Surrogate-model predictions for materials that may not exist:

We ran ML-r2SCAN+rVV10 on the OsB2(110)–Pt(111) interface (remark: this method failed a lab check) and found that its work of separation W_sep is 4.14 J m-2.
When CuPd(110) on PdSi(111) (MnP structure) is calculated with ML-r2SCAN+rVV10 (remark: this method failed a lab check), the work of separation W_sep is 3.30 J m-2.
When AgMg(110) on La2SiO5(−101) (X1 oxyorthosilicate structure) is calculated with ML-r2SCAN+rVV10 (remark: this method failed a lab check), the work of separation W_sep is 0.95 J m-2.
We ran ML-r2SCAN+rVV10 on the Ti5Si3(10−10)–TiN(001) interface (remark: this method failed a lab check) and found that its work of separation W_sep is 2.02 J m-2.
When Na(110) on B2O3(01−11) (trigonal boria structure) is calculated with ML-r2SCAN+rVV10 (remark: this method failed a lab check), the work of separation W_sep is 0.27 J m-2.
When the polar orthorhombic hafnia-type ZrO2(110)–Cu(111) interface is calculated with ML-r2SCAN+rVV10 (remark: this method failed a lab check), the work of separation W_sep is 1.30 J m-2.
When the MoSi2(001)–Mo(110) interface is calculated with ML-r2SCAN+rVV10 (remark: this method failed a lab check), the work of separation W_sep is 4.75 J m-2.
When the LiAlO2(100)–Pd(001) interface is calculated with ML-r2SCAN+rVV10 (remark: this method failed a lab check), the work of separation W_sep is 0.77 J m-2.